Approximate values from a learned model for known or invented materials (not calculations)

ML-r2SCAN gives TlAs2O6 (space group P-31m, No. 162) an estimated band gap of 1.35 eV.